Estimates from a network trained on simulations for possibly hypothetical materials

compound & symmetry & theory & result \\
\hline
BaNiO₃ (112̄0) on LaCuOSe (102) & - & ML-r²SCAN+rVV10 & shortest distance across the interface 2.15 angstrom \\
CoMg$_{40}$Hf$_{12}$N$_7$ & #164 & ML-r2SCAN & ρ 4.58 g/cm3 \\